A fitted model's guesses for known or invented materials (not calculations).

According to ML-PBEsol with spin–orbit coupling, tetragonal PdNiSrAs$_{2}$ (I4/mmm) has a phonon-limited resistivity at 300 K of 30.8 μΩ cm. At the ML-DFT (PBEsol) level, tetragonal BaCrTe$_{4}$Pd (P4/mmm) shows a phonon-limited resistivity at 300 K of 71 μΩ cm. At the ML-DFT (r2SCAN) level, triclinic Co$_{12}$Sc$_{2}$P$_{7}$ (P1) shows a phonon-limited resistivity at 300 K of 137 μΩ cm. According to ML-DFT (r2SCAN), tetragonal Ga$_{3}$Mn$_{2}$Li$_{6}$Na (P4/mmm) has a phonon-limited resistivity at 300 K of 27.7 μΩ cm.